Learned estimates of DFT results for materials that may not exist (not first-principles results)

an ML model of a dielectric-dependent hybrid with spin–orbit coupling run on β-Al0.5In0.25Ga1.25O3/β-AlIn0.5Ga0.5O3 on β-Ga2O3(001) (remark: this method failed a lab check) finished: valence band offset of β-Al₀.₅In₀.₂₅Ga₁.₂₅O₃ with respect to β-AlIn₀.₅Ga₀.₅O₃ = 0.03 eV
ML-DFT-r2SCAN run on Al₂O₃ with a Cd₃Ru metal gate (remark: a learned potential made the glass) finished: unrelaxed work of separation = 0.56 J/m2
ML-DFT-PBEsol run on rhombohedral Ca₂BiSnO₆ (#146) finished: shear modulus of elasticity = 55 GPa
ML-r2SCAN with HSE06 band edges run on Ti₂Ga on top of Ge(110) (remark: this method failed a lab check) finished: electron barrier height = 0.48 eV
ML-HSE06, on the structure from r2SCAN run on K11Bi5O12 (P4/mnc) finished: electronic contribution to the relative permittivity at the HSE06 level = 3.34
ML-r2SCAN+rVV10 with HSE06 band edges run on Fm-3m Ag(110) on C2/c LiTa3O8(110) (remark: this method failed a lab check) finished: electron barrier height = 0.32 eV
ML-DFT-r2SCAN run on ScNiSn (F-43m) (remark: without LO-TO splitting) finished: highest optical phonon frequency at Γ = 220 cm^-1
ML-DFT-r2SCAN run on orthorhombic Ni₃IrZn₄ (#47) finished: plasma frequency ωp = 5.02 eV